- AlCu$_3$S$_4$ (I$\bar{4}$2m, #121): ML-PBEsol + spin-orbit coupling bulk resistivity at room temperature 35 micro-ohm cm
- AuCuRh$_2$Ti$_2$Zn$_2$ (C2/m, #12): ML-DFT-r2SCAN bulk resistivity at room temperature 40 micro-ohm cm
- Na3Sn2 (R-3m): ML-DFT-PBEsol bulk resistivity at room temperature 43 micro-ohm cm
- C$_3$Hf$_2$Ti (P$\bar{3}$m1, #164): ML-DFT-PBEsol bulk resistivity at room temperature 13 micro-ohm cm
- AsNi$_5$Te$_2$ (I4/mmm, #139): ML-DFT-r2SCAN bulk resistivity at room temperature 32 micro-ohm cm
- Cu2Te (P63/mmc): ML-DFT-r2SCAN bulk resistivity at room temperature 40 micro-ohm cm
- BaZnBi2 (I4/mmm): ML-DFT-r2SCAN bulk resistivity at room temperature 49 micro-ohm cm
- IrGa2 (I4/mmm): ML-DFT-r2SCAN bulk resistivity at room temperature 18 micro-ohm cm
- YRhIn (Pnma): ML-DFT-r2SCAN bulk resistivity at room temperature 39 micro-ohm cm
- Co$_2$La$_5$Rh$_3$Sn (P6$_3$/mmc, #194): ML-DFT-PBEsol bulk resistivity at room temperature 130 micro-ohm cm
- SrRh2Zn3 (Cmcm): ML-DFT-r2SCAN bulk resistivity at room temperature 31 micro-ohm cm
- CuFe$_7$ (P4/mmm, #123): ML-DFT-PBEsol bulk resistivity at room temperature 12 micro-ohm cm
- CZnZr$_3$ (Pm$\bar{3}$m, #221): ML-DFT-r2SCAN bulk resistivity at room temperature 45 micro-ohm cm
- AsBi$_4$Y$_5$ (I4/mmm, #139): ML-DFT-r2SCAN bulk resistivity at room temperature 42 micro-ohm cm
- Pd$_2$Rh (I4/mmm, #139): ML-DFT-r2SCAN bulk resistivity at room temperature 7 micro-ohm cm
- HfZr2Sb3 (Cmcm): ML-DFT-r2SCAN bulk resistivity at room temperature 56 micro-ohm cm
- Cu$_3$GeRh$_4$ (I4/mmm, #139): ML-DFT-r2SCAN bulk resistivity at room temperature 12 micro-ohm cm
- BBa$_4$Mg$_8$ (C2/m, #12): ML-DFT-r2SCAN bulk resistivity at room temperature 69 micro-ohm cm
- Dy8AgP8Pt7 (P4mm): ML-DFT-r2SCAN bulk resistivity at room temperature 48 micro-ohm cm
- Ti8AlGa2Si9 (P-1): ML-DFT-PBEsol bulk resistivity at room temperature 28 micro-ohm cm
- Al$_2$CTa$_3$ (P4$_1$32, #213): ML-DFT-r2SCAN bulk resistivity at room temperature 73 micro-ohm cm
- Al$_2$GdTi$_2$ (Fddd, #70): ML-DFT-PBEsol bulk resistivity at room temperature 105 micro-ohm cm
- CrPt$_2$Ru (P4/mmm, #123): ML-DFT-PBEsol bulk resistivity at room temperature 12 micro-ohm cm
- Nb2Re3Br3N6 (Pmma): ML-PBEsol + spin-orbit coupling bulk resistivity at room temperature 69 micro-ohm cm